{"compound": "SnCu2Cs2Te4(131) slab", "space_group": "No. 42", "method": "ML-r2SCAN+rVV10", "ionization potential [eV]": 4.14}
{"compound": "Ag11LaB", "space_group": "No. 164", "method": "ML-r²SCAN", "shear modulus G [GPa]": 23.9}
{"compound": "Hf4ZnGaC2", "space_group": "P-6m2", "method": "ML-r²SCAN", "predicted bandgap [eV]": 0.00}
{"compound": "Sr in the Pt matrix (T = 800 K)", "method": "ML-r²SCAN", "free energy change per solute atom on segregation from the bulk to grain boundaries [eV]": -1.46}
{"compound": "RuSb12O20", "space_group": "No. 197", "method": "ML-r2SCAN, averaged at 300 K, over all directions", "average effective mass of holes [m_0]": 6.4}
{"compound": "a-HfSiO4 covered by Al3Ir", "method": "ML-r²SCAN", "remark": "a learned potential made the glass", "W_sep (unrelaxed) [J m-2]": 1.32}
{"compound": "Zr3FeB7", "space_group": "Cmcm", "method": "ML-r²SCAN", "bare plasma frequency ωpl [eV]": 2.49}
{"compound": "La5SbTe3I", "space_group": "I4mm", "method": "ML-r2SCAN+rVV10", "predicted bandgap [eV]": 0.00}